# A fitted model's guesses for possibly hypothetical materials

Task: estimate the ML-r2SCAN + spin-orbit coupling result for Tl₃CsCr₄O₁₄ (space group #15).
Answer: valence-band spin-splitting coefficient α 0.0000 eV Å